These calculated values have been blurred a little, so none is exact

crystal, case, method, result
"Hf0.5Zr0.5O2 in hafnia's polar orthorhombic form, with Hf and Zr in alternate (001) planes", interstitial H beside F replacing an O atom, approximate HSE06, pair binding energy (F_O(+1) + H_i(-1) → F_O–H_i(0)) 0.57 eV
monoclinic HfO2, Ba_Hf-F_O pair, approximate HSE06, Fermi-level-dependent binding energy at mid-gap 1 eV